Rough figures, taken from calculations and perturbed at random.

This section concerns the heterojunction formed by Si0.5Ge0.5 on (111)-oriented Si (remark: the alloy is an ordered stand-in), whose VBO (Si0.5Ge0.5 relative to Si) in approximate r²SCAN is about 0.3 eV.
For the transition level (+4/+3) above Ev for La-site C in hexagonal La2O3 (P-3m1) (remark: C_La can rearrange into a lower defect; the host may rearrange around C_La(+3)), the approximate PBE0 value is 1.06 eV.
Within approximate r²SCAN, the CBO (GaAs relative to Ge) for the heterojunction formed by GaAs on (110)-oriented Ge comes to about 0.14 eV.
The approximate HSE number for the transition level (+3/+1) above Ev of C on N's site next to P on N's site in wurtzite GaN (P63mc) is 0.7 eV.
For a system consisting of the complex formed by Ge-site P and O-site N in α-quartz GeO2, the approximate r²SCAN donor level (+1/0) above Ev is about 1.22 eV.
The approximate r2SCAN+rVV10 with HSE06 band edges functional places the VBO (WSi2N4 relative to PbBi2Te4) for monolayer PbBi2Te4 stacked on monolayer WSi2N4 (remark: this method failed a lab check: barrier for holes) at about -0.4 eV.
Our approximate r²SCAN estimate of the dopant segregation energy (interface minus Ge bulk) for Br as an interstitial at the interface of Si0.5Ge0.5 on Ge(001) (0.78×10¹⁴ per cm²) (remark: the alloy is an ordered stand-in) is about -0.1 eV.
For the Em in the (0 0 1) plane of vacancy-mediated W diffusion on the Ti sublattice in hcp Ti (P63/mmc), approximate r²SCAN yields 0.65 eV.
